{"formula": "Y2Ni4AlGe3", "sg": "P-4m2", "xc": "ML-DFT (r2SCAN)", "bulk modulus [GPa]": 133}
{"formula": "silver magnesium indium sulfide Ag₂MgIn₂S₅", "sg": "Cmcm", "xc": "ML-DFT (r2SCAN)", "bulk modulus [GPa]": 71}